Estimated by a model fitted to DFT

Calculations on Cu on Hf's site next to Se on O's site in monoclinic HfO2 with surrogate HSE06 yield a fixed-charge binding energy (q = +1) of 3.4 eV.
With surrogate HSE06, we obtain for a C_i interstitial beside iron on the aluminum site in α-Al2O3 (remark: shallow levels aren't counted) a position of the -1/-2 level above the VBM of 5.75 eV.
Calculations on Ta in place of one Ti atom paired with Ta on the Ti site in rutile TiO2 in P42/mnm with surrogate HSE06 (remark: shallow levels aren't counted) yield a transition level above valence band (+2/0) of 3.14 eV.
With estimated HSE06, we obtain for one Be atom in place of a host Mg atom next to a single N atom replacing O in rock-salt MgO (remark: shallow levels aren't counted) an energy of the +3/+1 transition above the valence band top of 1.25 eV.
Calculations on the first-neighbour pair formed by Zr on the Ga sublattice and the Na_i defect in zinc-blende GaP with estimated HSE06 yield an energy gain upon Zr_Ga(-1) + Na_i(+1) → Zr_Ga–Na_i(0) of 0.66 eV.
Calculations on manganese on the zinc site complexed with the vanadium interstitial in ZnTe with estimated HSE06 yield a pair binding energy for Mn_Zn′ + vanadium_i• -> (Mn_Zn–vanadium_i)× (> 0 is attractive) of 0.93 eV.
With ML-predicted r2SCAN, we obtain for P on Rh moving with a neighbouring V_Rh in fcc Rh a kinetic barrier to long-range diffusion of 1.26 eV.
With ML-estimated HSE06, we obtain for Sr occupying one Zn site paired with an interstitial Zn atom at nearest-neighbour distance in B4 ZnO a charge-conserving binding energy for Sr_Zn(0) + Zn_i(+2) → Sr_Zn–Zn_i(+2) of 0.38 eV.